Machine-learning estimates, not calculations

| Formula | Space group | System | Theory | Migration barrier [eV] |
|---|---|---|---|---|
| SiC | P63mc | N migration by the interstitial mechanism, 4H, charge +2 | ML-predicted r2SCAN | 2.17 |
| rutile GeO2 | - | interstitial Fe diffusion, 2+ charge state | ML-r2SCAN | 0.67 |